Output of a DFT surrogate

[ML-r²SCAN+rVV10 with HSE06 band edges] monolayer MoSe2 on MoSi2(110) (remark: this method failed a lab check): electron barrier = 0.6 eV
[ML-r2SCAN] Cs2LaLuO4 (space group Pmn2_1): hole mass = 2.7 m_e
[ML-r2SCAN] Mg3In41Co6Cu10Ag9 (space group Pmm2): estimated band gap = 0.0 eV
[ML-r²SCAN+rVV10 with HSE06 band edges] leiteite zinc metaarsenite, point defect Ge_As, at the chemical potential limit most favorable to the defect (remark: further charges may be stable): formation energy with Fermi level in mid gap = 1.7 eV
[ML-r²SCAN+U] orthorhombic samarium cobaltite (100), from the bulk band edges (remark: 4f levels left out): ionization potential = 6.4 eV
[ML-r2SCAN] Ba2BeZn2Si4P6 (space group I4_1/amd): shear modulus = 39 GPa
[ML-r2SCAN] BaHgP2O7 (121) (space group P-1): surface energy = 0.4 J/m2
[ML-r²SCAN+rVV10 with HSE06 band edges] Fe (110)/ZrO2 (001) (tetragonal zirconia structure) interface: electron barrier = 1.3 eV
[ML-r²SCAN+rVV10] BaLa3Se4 (space group Cmmm): plasma frequency = 4.0 eV
[ML-r²SCAN+rVV10 with HSE06 band edges] LiF (100)/Ag2O (100) heterointerface: valence offset (film less substrate) = -3.9 eV
[ML-r2SCAN] Mo8P5 in contact with Ge (111): interface energy = 1.1 J/m²
[ML-r2SCAN] Ti3W (space group Fm-3m), single Ti ↔ W site swap, charge: 0: energy to exchange two nearby atoms = -0.2 eV
[ML-r2SCAN] Y5Zr4S (space group I4/m): shear modulus = 31 GPa
[ML-r2SCAN] VTiRhPt (space group F-43m): formation energy = -0.7 eV/atom
[ML-r²SCAN with HSE06's shift] amorphous As43Si16Se41 (remark: a learned potential made the glass; this method failed a lab check): estimated Tauc gap = 1.6 eV
[ML-r²SCAN+rVV10 with HSE06 band edges] AgAlS2 (101)/BiOBr (001) heterointerface: valence offset (film less substrate) = 1.7 eV
[ML-r2SCAN] Pd3Zn5 (space group Cmmm): estimated band gap = 0.0 eV
[ML-r²SCAN+rVV10] P16H15ClN4O2 (space group C2/c): hole mass = 6 m_e
[ML-r2SCAN] Ca3RhBi3 (space group R-3m): shear modulus = 18 GPa
[ML-r²SCAN with HSE06's shift] melt-quenched amorphous Si–Al–La–O–N (28.6 at.% Si, 7.6 at.% Al, 4 at.% La, 29.9 at.% O and 29.9 at.% N) (remark: a learned potential made the glass; this method failed a lab check): estimated Tauc gap = 5.0 eV
[ML-r2SCAN] La13In3SiNi2Au9 (11-26) (space group R-3m): work function = 2.9 eV
[ML-r2SCAN] magnesium zirconate (space group R-3), single Zr ↔ Mg site swap, charge: 0: energy to exchange two nearby atoms = 1.2 eV
[ML-r2SCAN] ruthenium (space group P6_3/mmc), manganese dissolved at low concentration: heat of solution from its element = 0.1 eV
[ML-r²SCAN+rVV10] AgTaN2 (space group I-42d), single Ag ↔ Ta site swap, charge: 0: energy to exchange two nearby atoms = 4.9 eV
[ML-HSE06] Ru12H12AgN3O3Se (space group P-1): estimated band gap = 0.2 eV
[ML-r2SCAN] ZnTeIrO6 (space group P2/m): plasma frequency = 1.1 eV
[an ML model of a dielectric-dependent hybrid + SOC] β-Al0.75Ga1.25O3/β-Al0.5In0.5GaO3 on β-Al1.25Ga0.75O3(001) (remark: this method failed a lab check): electron barrier from the first layer into the second = -0.9 eV
[ML-r2SCAN] Sr2ZrGeO6 (space group R-3): hole mass = 2.0 m_e
[ML-r2SCAN] (Sr,Ba)O_x-inserted amorphous SiO2/HfO2 (inserted cations: 75% Sr, 25% Ba) (remark: a learned potential made the glass; this method failed a lab check; the HfO2 is largely crystalline): threshold shift = -1.23 V
[ML-HSE06] K2Hg21Te22 (space group P-4m2): estimated band gap = 0.2 eV
[ML-r²SCAN+rVV10] TaMoSe2S2 (space group P-6m2): estimated band gap = 0.0 eV
[ML-HSE06] CoHPO3 (space group P1): estimated band gap = 4.7 eV